Neural-network predictions for possibly hypothetical materials (not simulated directly).

We ran ML-r2SCAN, quasi-harmonic to first order on Y3AlC [Pm-3m] and found that its mean linear thermal expansion at 300 K by r2SCAN is 7.4 10⁻⁶/K. When Hf1 N4 Sc4 [#87] is calculated with ML-r2SCAN, quasi-harmonic to first order, the mean linear thermal expansion at 300 K by r2SCAN is 7.0 10⁻⁶/K. When N4 W1 Zr4 [#7] is calculated with ML-r2SCAN, quasi-harmonic to first order, the mean linear thermal expansion at 300 K by r2SCAN is 6.0 10⁻⁶/K. We ran ML-DFT (r2SCAN) on Al2Co21B6 [I4/mmm] and found that its mean linear thermal expansion at 300 K is 11.3 ppm/K. When Ca7 Mo1 O29 Si7 V2 [#2] is calculated with ML-DFT (r2SCAN), the mean linear thermal expansion at 300 K is 8.8 ppm/K. When Ag3 In2 La3 Ni2 [#139] is calculated with ML-DFT (r2SCAN), the mean linear thermal expansion at 300 K is 16.5 ppm/K. We ran ML-r2SCAN, quasi-harmonic to first order on Cu11 Er2 Ga6 [#166] and found that its mean linear thermal expansion at 300 K by r2SCAN is 16.4 10⁻⁶/K. When Al1 Ba1 La1 O4 [#19] is calculated with ML-r2SCAN, quasi-harmonic to first order, the mean linear thermal expansion at 300 K by r2SCAN is 10.7 10⁻⁶/K. When HfSn2O6 [Cmmm] is calculated with ML-r2SCAN, quasi-harmonic to first order, the mean linear thermal expansion at 300 K by r2SCAN is 3.2 10⁻⁶/K. When B6 N6 Zn1 [#25] is calculated with ML-DFT (r2SCAN), the mean linear thermal expansion at 300 K is 4.1 ppm/K. We ran ML-r2SCAN+rVV10 on ordered AlSb$_{0.125}$As$_{0.875}$ [#2] and found that its mean linear thermal expansion at 300 K is 4.5 ppm/K. We ran ML-DFT (r2SCAN) on As7 In3 P2 Te9 [#9] and found that its mean linear thermal expansion at 300 K is 14.6 ppm/K.